We used a machine-learned model to estimate what the named method would give for every value below; these are not calculations or measurements. Some random noise has been added.

We consider Se at the As position adjacent to Te at the As position in zinc blende gallium(III) arsenide, for which the estimated HSE06 association energy (neutral pair from neutral constituents, positive means attraction) is 0.6 eV.
We consider Se on Sb's site next to interstitial Pd in zinc-blende GaSb (F-43m), for which the estimated HSE06 pairing energy (energy cost of separating the pair) for neutral defects is 0.44 eV.
With exchange and correlation described by estimated HSE06, the pairing energy (energy cost of separating the pair) for neutral pair from neutral constituents for a defect pair of C at an interstitial site and Cl at an interstitial site in cubic boron monoarsenide is 2.0 eV.
The table lists the estimated HSE06 Eb (neutral defects, positive if bound) for a nearest-neighbor Ca_In–O_i pair in CuAu-I ordered In0.5Ga0.5As (P-4m2, chemically ordered alloy) as 1.0 eV.
We report the estimated HSE06 binding energy (neutral pair relative to its separate neutral parts, positive if bound) for a defect pair in 1L-WSe2 with an extra C atom on the monolayer next to the Pd_W substitutional defect as about 1.77 eV.
Our estimated HSE06 estimate of the binding energy (neutral pair from neutral constituents, > 0 is attractive) for interstitial Hf next to interstitial Mn in C (Fd-3m) is 5.7 eV.
When substitutional scandium on the zirconium site neighboring substitutional silver on the zirconium site in ordered Hf0.5Zr0.5O2 (No. 7, chemically ordered alloy) is treated with estimated HSE06, the binding energy (positive if they attract) (between neutral defects) is 0.1 eV.
The estimated HSE06 data give the binding energy of the complex (neutral defects, positive means attraction) for a nearest-neighbor Ge_{Al}–O_{As} pair in B3 AlAs as 0.6 eV.
In the estimated HSE06 description of the H_S substitutional defect as a nearest neighbour of one O atom in place of a host S atom in 1L-WS2, the binding energy (energy released when two neutral defects form a neutral pair) is about 0.46 eV.
System: a defect pair of cadmium substituting for silicon and nitrogen substituting for oxygen in alpha-quartz SiO$_2$; functional: estimated HSE06; complex binding energy for neutral defects (> 0 is attractive): about 1.66 eV.
For a complex of interstitial chromium and interstitial vanadium in ceria (CeO2) (Fm-3m), we find the estimated HSE06 pair binding energy (positive means attraction) for neutral pair from neutral constituents to be 0.7 eV.
Estimated HSE06 puts the binding energy (positive if they attract) (between neutral defects) for Ag on Sn's site next to interstitial H in rutile SnO2 (P42/mnm) at 2.5 eV.
The predicted binding energy (positive if they attract) (between neutral defects) for the (W_i–Au_i) defect complex in AlN, using estimated HSE06, is 2.85 eV.
Estimated HSE06 | interstitial platinum neighboring a hafnium substitutional on gallium in GaAs | binding energy (positive if they attract) (between neutral defects) | 1.2 eV
